Machine-learning estimates, not calculations

At the estimated r2SCAN+rVV10 level, cubic thallium bromide (110) with a monoclinic tricalcium tungstate (10-1) overlayer shows a separation work of 1 J m⁻².
At the estimated r2SCAN+rVV10 level, monoclinic ditellurium pentoxide (100) with an orthorhombic BiTi8O7(010) overlayer (remark: this method failed a lab check: work of separation) shows a separation work of 3 J m⁻².
At the estimated r2SCAN+rVV10 level, cubic niobium monoxide (100) with a cubic BaNbO3(110) overlayer shows a separation work of 2.3 J m⁻².
At the estimated r2SCAN+rVV10 level, rhombohedral KPrTe2(10-14) with a tetragonal tungsten disilicide (001) overlayer (remark: this method failed a lab check: work of separation) shows a separation work of 1 J m⁻².
According to estimated r2SCAN+rVV10, Pm-3m RuAl(100) on P4/mbm Mo3B2(201) has a separation work of 5.5 J m⁻².
At the estimated r2SCAN+rVV10 level, orthorhombic molybdenum trioxide (100) with a tetragonal titanium trialuminide (001) overlayer (remark: this method failed a lab check: work of separation) shows a separation work of 3.1 J m⁻².
According to estimated r2SCAN+rVV10, cubic boron arsenide (110) with a cubic zinc telluride (110) overlayer has a separation work of 0.7 J m⁻².
According to estimated r2SCAN+rVV10, cubic silicon(110) with a hexagonal calcium monophosphide (10-10) overlayer has a separation work of 2 J m⁻².
At the estimated r2SCAN+rVV10 level, trigonal tantalum hemicarbide (0001) with a monoclinic Pt3Si(110) overlayer shows a separation work of 5.5 J m⁻².
According to estimated r2SCAN+rVV10, the cerium(001)–magnesium silicon nitride (100) interface (remark: this method failed its lab check) has an ideal work of separation (W_sep) of 2.1 J m⁻².
At the estimated r2SCAN+rVV10 level, cubic LaPd3(111) with an orthorhombic Cu3Al(100) overlayer shows a separation work of 2.8 J m⁻².
According to estimated r2SCAN+rVV10, orthorhombic dicobalt silicide (101) with a hexagonal LaZn5(10-10) overlayer has a separation work of 3.2 J m⁻².